Approximate values: calculated results with some random noise added.

Based on approximate DFT-HSE06, the E_bind for neutral defects (positive means attraction) for a nearest-neighbor Al_Hf–F_O pair in HfZrO4 (#7, an ordered alloy) is estimated at about 4.85 eV.
The entry for a nearest-neighbor Sb_Si–Sb_Si pair in Si-I records the approximate DFT-HSE06 E_bind for neutral defects (positive means attraction) as -0.47 eV.
The approximate r²SCAN+rVV10 with HSE06 band edges Ev(bottom layer) - Ev(top layer) for monolayer ZrNBr stacked on monolayer HfS3 (remark: this method failed a lab check: barrier for holes) is 0.26 eV.
Modelling the O-doped Ru (20-21) GB (interstitial site 2) with approximate DFT-r2SCAN, one finds that the per-defect segregation energy is about -0.9 eV.
For V_Ga in monoclinic Ga2O3 (remark: v_Ga(+1) can rearrange into a lower defect; the host may rearrange around v_Ga(+1); v_Ga can rearrange into a lower defect), the (-1/+1) transition level above the valence band at the approximate DFT-HSE06 level of theory is about 1.6 eV.
Turning to a nearest-neighbor F_i–O_i pair in zinc blende SiGe (#216, an ordered alloy), the approximate DFT-r2SCAN (-1/+1) transition level above the valence band amounts to about -0.1 eV.
Evaluating the E_bind for EF = Ev + Eg/2 (positive means attraction) for Al on Ge's site next to interstitial H in diamond-cubic Ge (Fd-3m) with approximate DFT-HSE06 gives 0.54 eV.
In the approximate DFT-HSE06 description of Sc in place of Al or Ga at the interface of Al0.25Ga0.75N on GaN(0001) (2.85×10¹⁴ per cm²), the relative energy (Ga site in bulk-like GaN vs. main interface site) is 0.07 eV.
The Ec(second layer) - Ec(first layer) for GaSb/GaAs0.125Sb0.875 on GaSb(001), according to approximate HSE06 + SOC, is about -0.36 eV.
The approximate HSE06 + SOC functional places the Ev(first layer) - Ev(second layer) for the Al0.125Ga0.875N/Al0.375Ga0.625N interface on a (0001) AlN substrate (remark: this method failed a lab check: barrier for holes) at 0.19 eV.
The approximate DFT-HSE06 functional places the E_bind for p-type limit, EF = Ev (positive means attraction) for a vacancy of Zn next to a vacancy of Zn in InGaZnO4 (P2/m, an ordered alloy) (remark: v_Zn–v_Zn(0) can rearrange into a lower defect; v_Zn–v_Zn can rearrange into a lower defect; the host may rearrange around v_Zn(+1); a lower state of v_Zn(+1) may be missing) at about -0.85 eV.
According to approximate PBE0, the E_bind for B_Be[-3] + F_O[-1] ⇌ (B_Be–F_O)[-4] (positive means attraction) for B on Be's site next to F on O's site in wurtzite BeO (P63mc) (remark: B_Be–F_O(-4) can rearrange into a lower defect; B_Be–F_O(-4) may not be converged; B_Be–F_O can rearrange into a lower defect) equals about 2.07 eV.
In approximate r²SCAN+rVV10 with HSE06 band edges, the Ec(film) - Ec(substrate) associated with the Ba3V2O8(01-12)/perovskite CaSnO3(001) heterojunction is about 1.2 eV.
The approximate DFT-HSE06 result for the 3D migration barrier of Cl hopping between interstitial positions in garnet Y3Al5O12 (charge state +1) is 1.25 eV.
Entry for indium substituted for germanium or silicon at the interface of Ge grown on Si(110) (0.8×10¹⁴ per cm²): approximate DFT-r2SCAN interfacial segregation energy (Si bulk reference) = about -0.37 eV.
The approximate DFT-HSE06 value of the E_bind for Y_Ge[-1] + V_O[+2] ⇌ (Y_Ge–V_O)[+1] (positive means attraction) for a nearest-neighbor Y_Ge–V_O pair in α-quartz GeO2 (remark: Y_Ge can rearrange into a lower defect) is about 2.66 eV.
With the approximate DFT-HSE06 functional, the E_bind for neutral defects (positive means attraction) for Cl on S's site next to F on S's site in 2H-MoS2 (P63/mmc) works out to about 0.19 eV.
For the Ec(top layer) - Ec(bottom layer) of Mo0.75W0.25Se2 on MoSTe, approximate r²SCAN+rVV10 with HSE06 band edges yields -0.4 eV.
